Learned estimates of DFT results (not first-principles results)

Within ML-r2SCAN+rVV10, melt-quenched amorphous As₉Sb₁₅Te₇₁Se₅ (at.%) (remark: a learned potential made the glass) is found to have a mass per unit volume of 5.7 g/cm³.

amorphous Hf47Sn23W19Sr11 oxide was studied in ML-r2SCAN+rVV10 (remark: a learned potential made the glass), where its mass per unit volume equals 7.4 g/cm³.